Rough figures, taken from calculations and perturbed at random

## diamond cubic Si (space group Fd-3m), tellurium in place of one silicon atom next to a silicon atom at an interstitial site
approximate HSE06 results
remark: the host may rearrange around Te_Si–Si_i(0)
binding energy evaluated at the valence band's top: -0.98 eV

## hexagonal La2O3 (space group P-3m1), nearest-neighbor pair of a missing O atom and N at an O site
approximate HSE06 results
remark: the host may rearrange around N_O(+2); a level of N_O–v_O may be missing
binding energy (positive if they attract) (N_O(+2) + v_O(+2) → N_O–v_O(+4)): -0.36 eV

## 4H-SiC (space group P63mc), one F atom in place of a host C atom immediately neighbouring a single Si vacancy
approximate HSE06 results
remark: v_Si can rearrange into a lower defect
binding energy (attraction positive) for F_C(+1) + v_Si(0) → F_C–v_Si(+1): 3.9 eV

## alpha-quartz SiO2, O monovacancy next to N substituting for O
approximate HSE06 results
remark: N_O–v_O(0) has rearranged away from the named sites
binding energy (positive if they attract) (N_O(0) + v_O(0) → N_O–v_O(0)): 1.43 eV

## wurtzite ZnO, Zn vacancy beside Si replacing a Zn atom
approximate HSE06 results
binding energy (positive if they attract) (Fermi level at the valence band's top): 0.88 eV

## α-Al2O3 (space group R-3c), Mg replacing an Al atom beside a Ge atom occupying an Al site
approximate HSE06 results
binding energy of the pair in charge state -2: 0 eV

## monoclinic HfO2, nearest-neighbor pair of a H_i interstitial and silicon on the hafnium site
approximate HSE06 results
charge-neutral pair binding energy: 1.63 eV

## fluorite CaF2, single Y atom replacing Ca with Y substituting for Ca as its nearest neighbour
approximate HSE06 results
pair binding energy for a Fermi level at mid-gap: -0.51 eV